Rough figures, taken from calculations and perturbed at random

cubic Y2O3 (space group Ia-3), Hf on Y's site next to interstitial O | approximate hybrid DFT (HSE06) | charge-state transition level (-1/-2) referenced to the VBM: 5.93 eV
diamond cubic Si (space group Fd-3m), V_{Si}-Sn_{Si} | approximate hybrid DFT (HSE06) | E_b (neutral pair from neutral constituents, positive = bound): 1.52 eV
4H-SiC (space group P63mc), Ge on Si's site next to interstitial C | approximate hybrid DFT (HSE06) | charge-state transition level (0/-1) referenced to the VBM: 2.85 eV
β-Ga₂O₃, V_{Ga}-mediated B_{Ga} diffusion, q=-3 | approximate DFT (r2SCAN) | migration barrier along [0 1 0]: 1.81 eV
CaF2 (space group Fm-3m), Ti migration by the interstitial mechanism, fluorite-type, charge +2, unpaired electrons: 2 | approximate DFT (r2SCAN) | migration barrier in all three dimensions: 3 eV
c-In₂O₃, Mo_{In}-Ge_{In} | approximate hybrid DFT (HSE06) | E_b (neutral pair from neutral constituents, positive = bound): -0.44 eV
HfO₄Zr (space group Pc), Y_{Zr}-N_{O}, chemically ordered alloy | approximate hybrid DFT (HSE06) | charge-state transition level (0/-2) referenced to the VBM: 2.41 eV
wurtzite GaN (space group P6₃mc), Fᵢ-Sn_{Ga} | approximate hybrid DFT (HSE06) (remark: F_i can rearrange into a lower defect) | E_b (E_F at the VBM, positive = bound): -0.61 eV
cubic InP (space group F-43m), V_{P}-Sn_{In} | approximate hybrid DFT (HSE06) (remark: at or just beyond a band edge in HSE06) | charge-state transition level (0/-1) referenced to the VBM: 1.8 eV
ordered zinc blende GeSi, potassium interstitial migration, q=+1 | approximate hybrid DFT (HSE06) | migration barrier in all three dimensions: 1.73 eV
diamond (C), S_{C}-O_{C} | approximate hybrid DFT (HSE06) | charge-state transition level (+2/+1) referenced to the VBM: 1.52 eV
hexagonal BN, iron interstitial migration, q=+1, unpaired electrons: 3 | approximate DFT (r2SCAN) | E_m in the (0 0 1) plane: 0.31 eV